Estimates, from a fitted model

For each compound: ML-estimated lattice contribution to the thermal conductivity [W/(m K)]; ML-estimated thermal conductivity k [W/(m K)]; ML-estimated nanoindentation hardness [gigapascals]; ML-estimated polycrystalline shear modulus [gigapascals]; ML-estimated melting temperature T_m [kelvin]
CrPd2 is 5.5 32.7 2.94 69 1700
MgTi(CoSb)2 is 3.53 10.5 6.0 57 1400
Ca0.2Sr0.8Fe2P2 (I4/mmm, #139) is 6.8 4.41 5.6 55 1600
Gd4MnMg is 1.71 1.37 1.67 22.4 1100
CuMnTe2 is 2.56 9.5 1.37 14.2 1000
Zr2Ni2GaP is 6.6 5.8 9.1 82 1700
CoGa0.94Ge0.06 is 7.6 31.5 4.82 72 1400
K3Ge4C is 1.06 1.51 2.00 12.2 850
Ba5In2Sb6 is 0.72 0.84 2.08 19.1 1300
Eu0.833Sr0.147Co4Sb12.08 is 2.21 3.13 5.0 53 1200
MnSn3 is 1.71 10.4 1.89 29.6 800
GeIrSe is 13.1 10.6 8.9 93 1600
Ag0.01Bi2Te2Se0.9S0.1 is 0.80 0.74 0.90 18.8 870
SnSiTe3 is 0.91 1.27 1.33 11.7 840
Rb3GaAs2 is 0.67 0.96 1.38 8.2 930
Ce0.045Pr0.855Fe4Sb12 is 1.25 1.59 4.46 57 1200
EuGeSe3 is 0.98 1.07 2.10 17.7 1200
SiBi3Te7N is 0.62 0.61 1.11 16.2 810
HfAg is 6.8 42.7 2.01 57 1700
Pt0.99Ir0.01As2 is 18.9 14.8 10.9 97 1600
CoNi2Se4 is 5.5 5.8 3.29 35.1 1100
Cu0.06K0.94InTe2 is 0.60 0.68 1.00 11.4 990
NaNi0.79Bi1.782As0.198 is 0.92 9.5 1.58 17.0 770
Hf2GeAs is 9.1 11.4 5.9 71 2100